ML-r2SCAN+rVV10 with HSE06 band edges gives Nb(110) on fluorite-structured ThO2(110) an n-type Schottky barrier of 1.92 eV. ML-r2SCAN+rVV10 with HSE06 band edges predicts that R-3c Ti2O3(0001) on Pna21 ZnGeN2(100) (remark: this method failed a lab check) has an n-type Schottky barrier of 0.87 eV. an ML model of a dielectric-dependent hybrid + spin-orbit coupling predicts that Na0.5Ag0.5TaO3/SrHf0.5Sn0.5O3 on Sr0.5Pb0.5Zr0.75Ge0.25O3(001) (remark: this method failed a lab check) has a barrier height for holes going from Na0.5Ag0.5TaO3 to SrHf0.5Sn0.5O3 of 1.02 eV. ML-r2SCAN meta-GGA gives IrLiSi2O6(021) [C2/c] an E_surf of 1.50 J m⁻². an ML model of a dielectric-dependent hybrid + spin-orbit coupling gives Sr0.5Pb0.5TiO3/KTa0.5Sb0.5O3 on BaTiO3(001) (remark: this method failed a lab check) a barrier height for holes going from Sr0.5Pb0.5TiO3 to KTa0.5Sb0.5O3 of 1.44 eV. ML-HSE06 hybrid DFT gives Cr6H4ZnN4S2 [P2_1/m] an estimated band gap Eg of 2.06 eV. ML-r2SCAN+rVV10 predicts that the NbOCl2 bilayer (remark: this method failed a lab check) has a separation energy per unit area of 0.218 J m⁻². ML-HSE06 hybrid DFT gives Ag3YOBr3Cl [P4/nmm] a clamped-ion dielectric permittivity ε(∞) of 4.23. ML-HSE06 hybrid DFT predicts that sodium yttrium carbonate (NaY(CO3)2) [Pmc2_1] has an estimated band gap Eg of 6.69 eV. ML-r2SCAN+rVV10 predicts that Fm-3m BaO(100) on C2/c Ta2O5(100) (remark: this method failed a lab check) has a work of separation per unit area of 1.39 J m⁻². ML-r2SCAN meta-GGA gives ScPdYSe3 [Cmcm] an electronic dielectric permittivity εel (r2SCAN meta-GGA) of 11.9. ML-PBEsol + spin-orbit coupling gives Mg3Zr3CuIr3Pt2 [C2/m] a room-temperature resistivity of 30.2 μΩ cm.